Surrogate-model predictions

Task: estimate the ML-predicted HSE06 result for the N_Si-Sr_C complex in 4H-SiC.
Answer: binding energy (positive if they attract) (N_Si(+1) + Sr_C(0) → N_Si–Sr_C(+1)) 3.03 eV